Surrogate-model predictions

Pm-3m MgPd(110) on P63/mmc Hf2S(0001) by surrogate r2SCAN+rVV10 => separation work 3.15 J m-2
LiPd (0001)/Hf3Te2 (001) interface by surrogate r2SCAN+rVV10 => separation work 1.27 J m-2